nordenskiöldine (CaSn(BO₃)₂), Sn-site Ti by ML-r2SCAN with HSE06 band edges (remark: further charges may be stable) → transition level above valence band (0/-1) 4.6 eV
SnO₂ (tin dioxide) in P4₂/mnm, tetragonal, Sn-site Mg by ML-HSE06 hybrid DFT (remark: further charges may be stable) → transition level above valence band (0/-1) 0.8 eV
ZnO2 in P21/c, C on O's site by ML-r2SCAN with HSE06 band edges (remark: further charges may be stable) → transition level above valence band (0/-1) 2.7 eV
LaTa₃O₉ in Pnma, orthorhombic, Ta monovacancy by ML-HSE06 hybrid DFT (remark: further charges may be stable) → transition level above valence band (0/-1) 1.4 eV
BeZnGe₂As₄ in I4̄, tetragonal, As-site C by ML-DD-RSH-CAM (remark: further charges may be stable) → transition level above valence band (0/-1) 0.0 eV
Sr₃GaN₃ in P6₃/m, hexagonal, Sr-site Li by ML-DD-RSH-CAM (remark: further charges may be stable) → transition level above valence band (0/-1) 0.9 eV
YAsO₄ (yttrium arsenate) in P2₁/c, monoclinic, O-site Ru by ML-HSE06 hybrid DFT (remark: further charges may be stable) → transition level above valence band (0/-1) 4.1 eV
CaV2O6 in C2/m, interstitial V by ML-HSE06 hybrid DFT (remark: further charges may be stable) → transition level above valence band (0/-1) 3.6 eV